Estimated by a model fitted to DFT

Pm-3m FeNi3(110) on P63/mmc Ti(10-10) was studied in ML-predicted r²SCAN+rVV10, where its ideal work of separation equals 5.33 J m⁻².